Learned estimates of DFT results:

ML-r2SCAN with hybrid band edges gives amorphous P0.6Ga0.4O2.1 on GaN (remark: a learned potential made the glass; this method failed a lab check) a conduction-edge offset (P0.6Ga0.4O2.1 minus GaN) of 3.23 eV.